Within ML-DFT-r2SCAN, YPd6Ga2 in P4/mmm is found to have a resistivity times mean free path of 17.2 ×10⁻¹⁶ Ω m².
Ir2C3 in P6_3/mmc was studied in ML-DFT-r2SCAN, where its resistivity times mean free path equals 13.2 ×10⁻¹⁶ Ω m².
Ba30In27Ag10 in P-1 was studied in ML-DFT-r2SCAN, where its resistivity times mean free path equals 76 ×10⁻¹⁶ Ω m².
CaYGa2Al2 in P-3m1 was studied in ML-DFT-r2SCAN, where its resistivity times mean free path equals 20.6 ×10⁻¹⁶ Ω m².
Within ML-DFT-r2SCAN, Sc2GaGe in Amm2 is found to have a resistivity times mean free path of 16.5 ×10⁻¹⁶ Ω m².
AgScMg4 in F-43m was studied in ML-DFT-r2SCAN, where its resistivity times mean free path equals 16.4 ×10⁻¹⁶ Ω m².
Within ML-DFT-r2SCAN, PdZrIn6 in C2/m is found to have a resistivity times mean free path of 18.4 ×10⁻¹⁶ Ω m².
Within ML-DFT-r2SCAN, La3ErNi4Sn4Au8 in P4/nmm is found to have a resistivity times mean free path of 17.0 ×10⁻¹⁶ Ω m².